Surrogate-model predictions

Q: What does ML-predicted HSE06 give for Cr atom at an interstitial site, q = 0 in monoclinic HfO2?
A: The diffusion barrier is 2.6 eV.